orthorhombic Mo3 O8 Pb1 Sn1 (Ima2)
functional: ML-r2SCAN+U and HSE06
static dielectric constant: 26.6

tetragonal Ba1 F1 Na1 S1 (P4/nmm)
functional: ML-r2SCAN
static dielectric constant: 9.9

monoclinic Li1 O6 Ti2 Y1 (Cm)
functional: ML-r2SCAN
static dielectric constant: 30.0

cubic Ca1 O6 Ta2 (Fm-3m)
functional: ML-r2SCAN
static dielectric constant: 129

monoclinic Cd2 Cs2 O4 Sr1 (C2/m)
functional: ML-r2SCAN
static dielectric constant: 11.4

Ba2AlTaO6 (P21/c)
functional: ML-r2SCANh
static dielectric constant: 25.0

orthorhombic Cs1 Gd1 Mg1 S3 (Cmcm)
functional: ML-r2SCAN and r2SCAN+rVV10
static dielectric constant: 9.7

monoclinic Ag1 Br12 Ce3 Na1 O1 (P2<sub>1</sub>/m)
functional: ML-r2SCAN
static dielectric constant: 12.4

monoclinic Cl1 H2 Nd1 O2 (P2<sub>1</sub>/m)
functional: ML-r2SCAN
static dielectric constant: 9.8

GaSbTe (Pbam)
functional: ML-r2SCAN
static dielectric constant: 12.6

orthorhombic Hf2 O8 Sc1 Ta1 (Immm)
functional: ML-PBE0
static dielectric constant: 33.0

trigonal Al38 N39 V1 (P31m)
functional: ML-r2SCAN
static dielectric constant: 8.6

rhombohedral Mg3 O5 V2 (R-3m)
functional: ML-r2SCAN+U and HSE06
static dielectric constant: 9.3

triclinic Al6 Ba3 Ca3 Ge4 O28 Sb2 (P-1)
functional: ML-r2SCAN
static dielectric constant: 9.4

tetragonal Ba4 O10 Zr3 (I4/mmm)
functional: ML-r2SCAN
static dielectric constant: 43.3

orthorhombic O4 Sc1 Ta1 (P2<sub>1</sub>2<sub>1</sub>2)
functional: ML-r2SCAN
static dielectric constant: 38.9

Zn3MgO4 (Pmn21)
functional: ML-r2SCAN
static dielectric constant: 7.9

K2Rb10Ba3Se2O7 (P-3m1)
functional: ML-r2SCAN and r2SCAN+rVV10
static dielectric constant: 11.7

monoclinic P1 Sn1 (C2/m)
functional: ML-r2SCAN and r2SCAN+rVV10
static dielectric constant: 15.0

hexagonal F22 K6 Sr2 Zr3 (P-6)
functional: ML-r2SCAN0
static dielectric constant: 8.0

K2Li(SCN)3 (P1)
functional: ML-r2SCAN
static dielectric constant: 5.72

triclinic Cs1 O18 Po2 Te6 Tl3 (P-1)
functional: ML-r2SCAN
static dielectric constant: 22.2

trigonal Bi1 Co1 O6 Se1 (P-31c)
functional: ML-PBEsol+U
static dielectric constant: 26.8

orthorhombic Ga2 Se4 Sr1 (Cccm)
functional: ML-r2SCAN and r2SCAN+rVV10
static dielectric constant: 9.5

cubic Hg1 Mg3 Se1 Te3 (P-43m)
functional: ML-r2SCAN and r2SCAN+rVV10
static dielectric constant: 9.8

orthorhombic Ca5 N5 Sb1 (Pbcm)
functional: ML-r2SCAN
static dielectric constant: 17.6

cubic Cd1 Cs1 F3 (Pm-3m)
functional: ML-r2SCAN+U and HSE06
static dielectric constant: 8.4

rhombohedral Mg1 Ni1 O2 (R-3m)
functional: ML-r2SCAN
static dielectric constant: 10.5

SrErCuTe3 (Pm)
functional: ML-r2SCAN and r2SCAN+rVV10
static dielectric constant: 14.7

Sr2Ac3Y3O13 (P1)
functional: ML-r2SCAN
static dielectric constant: 19.0

monoclinic Ca3 N6 Ti1 Zr2 (C2/m)
functional: ML-r2SCAN
static dielectric constant: 123

rhombohedral Gd4 O12 Sn1 Ti2 (R-3)
functional: ML-r2SCAN
static dielectric constant: 35.2